ML-r2SCAN+U gives Ba7Ho2Mn6Cl2O21 (No. 12) (remark: without LO-TO splitting) a top optical phonon of 764 cm-1.
ML-r2SCAN+U gives MnSnSi2O6 (No. 15) (remark: without LO-TO splitting) a top optical phonon of 1059 cm-1.
ML-r2SCAN+rVV10 gives Be3GeBr2 (No. 64) (remark: without LO-TO splitting) a top optical phonon of 727 cm-1.
ML-r2SCAN gives MnMoP (Pnma) (remark: without LO-TO splitting) a top optical phonon of 415 cm-1.
ML-r2SCAN+U predicts that TlMo6O17 (No. 164) (remark: without LO-TO splitting) has a top optical phonon of 957 cm-1.
ML-r2SCAN predicts that Y3Sc3Al2O12 (No. 2) (remark: without LO-TO splitting) has a top optical phonon of 752 cm-1.
ML-r2SCAN gives Sr32Ga3SiAg8 (No. 12) (remark: without LO-TO splitting) a top optical phonon of 165 cm-1.
ML-r2SCAN+rVV10 gives RbNa2PSe4 (No. 114) (remark: without LO-TO splitting) a top optical phonon of 411 cm-1.
ML-r2SCAN+U gives Mn2Al5Cu7Ir2O18 (No. 2) (remark: without LO-TO splitting) a top optical phonon of 767 cm-1.
ML-r2SCAN+rVV10 gives RbAgH2Br4 (No. 23) (remark: without LO-TO splitting) a top optical phonon of 1291 cm-1.
ML-r2SCAN+rVV10 predicts that Mg4CdSe5 (I-4) (remark: without LO-TO splitting) has a top optical phonon of 306 cm-1.
ML-r2SCAN+U predicts that double perovskite strontium magnesium molybdate (No. 14) (remark: without LO-TO splitting) has a top optical phonon of 825 cm-1.
ML-r2SCAN+U gives Ca2BiPbO6 (No. 36) (remark: without LO-TO splitting) a top optical phonon of 596 cm-1.
ML-r2SCAN predicts that sodium ditellurite (Na2Te2O5) (No. 15) (remark: without LO-TO splitting) has a top optical phonon of 761 cm-1.
ML-r2SCAN+U predicts that Co2(TeO3)F2 (No. 62) (remark: without LO-TO splitting) has a top optical phonon of 772 cm-1.
ML-r2SCAN+rVV10 gives Bi2ZrO5 (No. 4) (remark: without LO-TO splitting) a top optical phonon of 725 cm-1.